Estimates for ideal, clean interfaces

According to ML-r2SCAN+rVV10, a tetragonal LaCuOS(101)/monoclinic ZrS3(001) stack has an interfacial work of separation of 0.58 J m⁻².
According to ML-r2SCAN+rVV10, a TaN(10-10) (P-6m2)/tetragonal Ni2B(101) stack has an interfacial work of separation of 2.27 J m⁻².
According to ML-r2SCAN+rVV10, V(110) on HfSi2(101) (C49 structure) (remark: this method has passed no lab check, and failed one on pairs that react) has an interfacial work of separation of 3.94 J m⁻².
At the ML-r2SCAN+rVV10 level, a cubic CoSi2(110)/NaCl-type TbAs(100) stack shows an interfacial work of separation of 1.64 J m⁻².
At the ML-r2SCAN+rVV10 level, an orthorhombic MoP2(010)/hexagonal Ti(10-11) stack shows an interfacial work of separation of 4.71 J m⁻².
At the ML-r2SCAN+rVV10 level, Al(111) on ZnTiO3(0001) (ilmenite structure) (remark: this method failed a lab check: a work of adhesion's change between two substrates) shows an interfacial work of separation of 1.07 J m⁻².
At the ML-r2SCAN+rVV10 level, a cubic NbRuSb(110)/cubic BP(110) stack shows an interfacial work of separation of 2.63 J m⁻².
According to ML-r2SCAN+rVV10, a CuAu-I-type MnPt(101)/D8m W5Si3(110) stack has an interfacial work of separation of 3.88 J m⁻².
At the ML-r2SCAN+rVV10 level, a cubic CaO(100)/trigonal SrMg2Bi2(0001) stack shows an interfacial work of separation of 0.84 J m⁻².
According to ML-r2SCAN+rVV10, a cubic ZrMo2(111)/pyrite-type PdSb2(100) stack has an interfacial work of separation of 3.33 J m⁻².
According to ML-r2SCAN+rVV10, Pd(001) on a N-ended Ti3AlN(001) substrate (remark: this method has passed no lab check, and failed one on pairs that react) has an interfacial work of separation of 4.08 J m⁻².
According to ML-r2SCAN+rVV10, a hexagonal Co(0001)/rutile-type RuO2(101) stack has an interfacial work of separation of 3.02 J m⁻².
At the ML-r2SCAN+rVV10 level, a tetragonal Mo2N(001)/matlockite-type CaHBr(001) stack (remark: this method failed a lab check: work of separation) shows an interfacial work of separation of 0.42 J m⁻².
At the ML-r2SCAN+rVV10 level, a β-Co(100)/cubic Rb2PbCl6(100) stack (remark: this method failed a lab check: work of separation) shows an interfacial work of separation of 0.52 J m⁻².
According to ML-r2SCAN+rVV10, a trigonal PtSe2(0001)/monoclinic Ta2O5(100) stack (remark: this method failed a lab check: work of separation) has an interfacial work of separation of 0.35 J m⁻².
According to ML-r2SCAN+rVV10, Ti(0001) on Al-ended AlB2(0001) (aluminium diboride structure) (remark: this method has passed no lab check, and failed one on pairs that react) has an interfacial work of separation of 4.19 J m⁻².
According to ML-r2SCAN+rVV10, a tetragonal NbTe4(100)/tetragonal MoSi2(101) stack has an interfacial work of separation of 1.09 J m⁻².
According to ML-r2SCAN+rVV10, a matlockite-type CaHBr(001)/tetragonal AlGaAs2(112) [zincblende (110)] stack has an interfacial work of separation of 0.18 J m⁻².
According to ML-r2SCAN+rVV10, an orthorhombic Y3Ge4(001)/wurtzite-stannite Cu2CdSiSe4(010) stack (remark: this method failed a lab check: work of separation) has an interfacial work of separation of 0.98 J m⁻².
According to ML-r2SCAN+rVV10, a cubic Fe(110)/cubic AcH2(111) stack has an interfacial work of separation of 2.11 J m⁻².
According to ML-r2SCAN+rVV10, R-3m RbTbS2(10-14) on Pm-3m SrZrO3(110) has an interfacial work of separation of 0.89 J m⁻².
According to ML-r2SCAN+rVV10, a cubic Laves phase HfMo2(100)/emplectite BiCuS2(001) stack (remark: this method failed a lab check: work of separation) has an interfacial work of separation of 3.58 J m⁻².
At the ML-r2SCAN+rVV10 level, a L12-ordered CuAu3(110)/rhombohedral perovskite LaCuO3(01-12) stack shows an interfacial work of separation of 2.33 J m⁻².
At the ML-r2SCAN+rVV10 level, Fd-3m YIr2(111) on Ibam Ti6Ge5(110) shows an interfacial work of separation of 4.27 J m⁻².
At the ML-r2SCAN+rVV10 level, Pm-3m Ti3AlN(100) on Pm-3m LaPd3(110) shows an interfacial work of separation of 3.45 J m⁻².
According to ML-r2SCAN+rVV10, a cubic NiAl(110)/orthorhombic Rb2PtS2(001) stack (remark: this method failed a lab check: work of separation) has an interfacial work of separation of 0.47 J m⁻².
At the ML-r2SCAN+rVV10 level, a tetragonal TiSb2(101)/cubic Si(100) stack (remark: this method failed a lab check: work of separation) shows an interfacial work of separation of 1.52 J m⁻².
At the ML-r2SCAN+rVV10 level, a face-centered cubic Rh(111)/monoclinic YTaO4(010) stack (remark: this method failed a lab check: work of separation) shows an interfacial work of separation of 1 J m⁻².
At the ML-r2SCAN+rVV10 level, an orthorhombic NbB(010)/α-GaF3(01-12) stack (remark: this method failed a lab check: work of separation) shows an interfacial work of separation of 2.48 J m⁻².
According to ML-r2SCAN+rVV10, Pm-3m LaCd(111) on R-3m Bi2GeTe4(0001) (remark: this method failed a lab check: work of separation) has an interfacial work of separation of 2.13 J m⁻².
At the ML-r2SCAN+rVV10 level, C2/c LiTa3O8(110) on P4/mmm K2PtCl4(001) shows an interfacial work of separation of 0.25 J m⁻².
At the ML-r2SCAN+rVV10 level, a cubic Laves phase ZrW2(110)/marcasite-type NiSb2(010) stack shows an interfacial work of separation of 3.64 J m⁻².